Estimated by a model fitted to DFT

{"formula": "ZnTe", "case": "S on Te moving with a neighbouring V_Te in charge state +2, zinc-blende", "xc": "estimated r2SCAN", "migration barrier [eV]": 1.47}
{"formula": "SrTiO3", "sg": "I4/mcm", "case": "vacancy-assisted Te on O sites (with V_O) in the +2 charge state, tetragonal", "xc": "estimated r2SCAN", "migration barrier [eV]": 1.53}
{"formula": "YF3", "sg": "Pnma", "case": "diffusing Cu interstitials, q = +1, orthorhombic", "xc": "ML-estimated HSE06", "energy barrier for diffusion (excluding formation) [eV]": 1.07}
{"formula": "zinc-blende GaP", "case": "Sb on interstitial sites with charge +1", "xc": "ML-estimated HSE06", "energy barrier for diffusion (excluding formation) [eV]": 0.91}
{"formula": "Sc2O3", "sg": "Ia-3", "case": "Br migration by the interstitial mechanism, bixbyite, charge -1", "xc": "ML-estimated HSE06", "rate-limiting migration barrier [eV]": 1.71}
{"formula": "Cu2O", "sg": "Pn-3m", "case": "As atom at an interstitial site [+5], cuprite", "xc": "estimated r2SCAN", "hopping barrier for long-range diffusion [eV]": 1.24}
{"formula": "BAs", "sg": "F-43m", "case": "+4 state of Zr interstitial, zinc-blende", "xc": "surrogate r2SCAN", "diffusion barrier [eV]": 2.82}
{"formula": "BN", "sg": "F-43m", "case": "diffusing Ca interstitials carrying total charge +2, zinc-blende", "xc": "ML-r2SCAN", "diffusion barrier [eV]": 2.01}